ML estimates.

- RuAl (110) on a LaInO3 (001) substrate: ML-r2SCAN+rVV10 with HSE06 band edges n-type Schottky barrier height 1.35 eV